Surrogate-model predictions

| Compound | Space group | Case | Functional | Result |
|---|---|---|---|---|
| diamond cubic Si | Fd-3m | C on Si's site next to Y on Si's site | ML-DFT-HSE06 | pairing energy ((C_Si-Y_Si)′ formed from C_Si^{×} + Y_Si′, energy released on pairing) 1.08 eV |
| zincblende GaAs | F-43m | complex formed by a F substitutional on As and a F substitutional on As | ML-predicted DFT-HSE06 | pairing energy (E_F at the CBM, energy released on pairing) 1.16 eV |
| wurtzite GaN | P63mc | Ti on Ga's site next to interstitial Li | ML-DFT-HSE06 | pairing energy ((Ti_Ga-Li_i)^{••} formed from Ti_Ga^{•} + Li_i^{•}, energy released on pairing) -0.38 eV |
| α-Al2O3 | - | complex formed by an In substitutional on Al and a La substitutional on Al | ML-DFT-HSE06 | pairing energy (neutral pair from neutral constituents, energy released on pairing) 0.12 eV |
| monoclinic HfO2 | P21/c | Mg on Hf's site next to interstitial O | surrogate DFT-HSE06 | pairing energy ((Mg_Hf-O_i)^{•} formed from Mg_Hf^{×} + O_i^{•}, energy released on pairing) 1.33 eV |
| zincblende GaP | - | complex formed by a Ge substitutional on Ga and a Si substitutional on Ga | ML-DFT-HSE06 | pairing energy ((Ge_Ga-Si_Ga)^{••} formed from Ge_Ga^{•} + Si_Ga^{•}, energy released on pairing) -0.33 eV |
| antiferrodistortive TiSrO3 | - | complex formed by a Cd substitutional on Sr and a Lu substitutional on Sr | estimated DFT-HSE06 | pairing energy ((Cd_Sr-Lu_Sr)^{•} formed from Cd_Sr^{×} + Lu_Sr^{•}, energy released on pairing) -0.09 eV |
| rutile TiO2 | - | complex formed by interstitial Cl and interstitial Ni | estimated DFT-HSE06 | pairing energy (neutral pair from neutral constituents, energy released on pairing) 0.32 eV |
| indium gallium zinc oxide InGaZnO4 | P2/m | complex formed by an Al substitutional on Zn and interstitial Cr, an ordered alloy | ML-DFT-HSE06 | pairing energy ((Al_Zn-Cr_i)^{••} formed from Al_Zn^{•} + Cr_i^{•}, energy released on pairing) -0.41 eV |
| quartz (SiO2) | P3221 | complex formed by a Ca substitutional on Si and a N substitutional on O | ML-predicted DFT-HSE06 | pairing energy (E_F at midgap, energy released on pairing) 0.82 eV |
| 2H-MoS2 | P63/mmc | Al on Mo's site next to N on S's site | ML-estimated DFT-HSE06 | pairing energy ((Al_Mo-N_S)′′′ formed from Al_Mo′′ + N_S′, energy released on pairing) -0.59 eV |
| beta-Si3N4 | - | complex formed by a Sb substitutional on Si and a Sn substitutional on Si | ML-predicted DFT-HSE06 | pairing energy (E_F at midgap, energy released on pairing) -0.07 eV |
| zincblende SiC | - | complex formed by a B substitutional on Si and a Bi substitutional on Si | ML-predicted DFT-HSE06 | pairing energy (neutral pair from neutral constituents, energy released on pairing) 2.52 eV |
| cubic GaSb | - | complex formed by a Mg substitutional on Ga and the Ga vacancy | ML-DFT-HSE06 | pairing energy (neutral pair from neutral constituents, energy released on pairing) 0.37 eV |
| zincite (ZnO) | - | complex formed by a C substitutional on Zn and a Ga substitutional on Zn | ML-estimated DFT-HSE06 | pairing energy ((C_Zn-Ga_Zn)^{•} formed from C_Zn^{×} + Ga_Zn^{•}, energy released on pairing) 0.28 eV |
| rhombohedral AlLaO3 | R-3c | complex formed by a Li substitutional on La and the Al vacancy | surrogate DFT-HSE06 | pairing energy ((Li_La-V_Al)′′′ formed from Li_La′′ + V_Al′, energy released on pairing) 0.4 eV |